Approximate values: calculated results with some random noise added.

According to approximate r2SCAN+rVV10 with HSE06 band edges, the ΔEv (film relative to the substrate) for Lu₂Sn₂O₇(110) grown on cubic ZrO₂(110) equals -0.5 eV.
In this work, the metastable charge-state transition level (−1/−2) referenced to the VBM for the vacancy-magnesium pair (V_Zn–Mg_Zn) in InGaZnO₄ (P2/m, chemically ordered alloy) at the approximate HSE06 level is 1.12 eV.
Our approximate r2SCAN estimate of the segregation energy per point defect for the Σ13(320) Mo GB (variant 2) with C_i in cavity 2 is about -2.7 eV.
For the nitrogen-magnesium pair (N_B–Mg_B) in hexagonal BN, approximate HSE06 gives the complex binding energy (neutral pair from neutral constituents, energy cost of separating the pair) as 2.6 eV.
Q: What is the approximate HSE06 energy of an interstitial at the interface relative to the main interface site for interstitial Br at the Ge/Si₀.₂₅Ge₀.₇₅(001) interface (1.59×10¹⁴/cm²) (remark: the alloy is an ordered stand-in)? A: 0.0 eV.
The entry for the ZrSe₂/In2Se3-tet vdW heterojunction records the approximate r2SCAN+rVV10 with HSE06 band edges ΔEc (top layer relative to the bottom layer) as about -1.21 eV.
Approximate r2SCAN | Ag in Pt at 500 K | ΔG_seg at grain boundaries | 0.00 eV
Checked the approximate HSE06 metastable charge-state transition level (−1/−2) under the CBM for the germanium-carbon pair (Ge_Zr–C_O) in monoclinic ZrO₂ (P2₁/c) and got about 1.68 eV.
We consider the titanium-lanthanum pair (Ti_Hf–La_Zr) in HfZrO₄ (Pc, chemically ordered alloy) (remark: the host may rearrange around La_Zr–Ti_Hf(+1)), for which the approximate PBE0 charge-state transition level (+1/0) referenced to the VBM is about 1.27 eV.
For the charge-state transition level (−2/−3) referenced to the VBM for the hafnium-carbon pair (Hf_Al–C_Al) in alpha-Al₂O₃ (R-3c) (remark: C_Al–Hf_Al(-2) has rearranged away from the named sites; C_Al–Hf_Al(-3) has rearranged away from the named sites; the host may rearrange around C_Al–Hf_Al(-3)), the approximate PBE0 value is about 6.27 eV.
The approximate r2SCAN prediction for the shift in band alignment of In₀.₂₅Ga₀.₇₅As with respect to GaAs of In₀.₂₅Ga₀.₇₅As on (001) GaAs with Bi substitution for As at the interface (1.56×10¹⁴/cm²) is 0.0 eV.
The value we adopt for the approximate r2SCAN+rVV10 with HSE06 band edges ΔEc (top layer relative to the bottom layer) of the PtTe₂/GaS vdW heterojunction is -0.10 eV.
Entry for the ZnS₀.₁₂₅Se₀.₈₇₅/Zn₀.₈₁₂₅Cd₀.₁₈₇₅Se heterojunction on GaAs(001): approximate HSE06 + spin-orbit coupling ΔEc (second layer relative to the first layer) = about -0.47 eV.
The upper bound to the energy barrier for migration in three dimensions obtained with approximate r2SCAN for Siᵢ diffusion in AlN (neutral charge state) is 1.15 eV.
If you need the work of separation W_sep without relaxation for crystalline Ru on top of Al₂O₃, with 4.5 interfacial O atoms per nm² (remark: a learned potential made the glass), approximate r2SCAN gives 1.91 J m⁻².
The approximate r2SCAN segregation energy E_seg from the In₀.₅Ga₀.₅P interior for Ga- or In-site Al at the In₀.₅Ga₀.₅P-on-GaAs(001) interface (1.56×10¹⁴/cm²) is 0.08 eV.
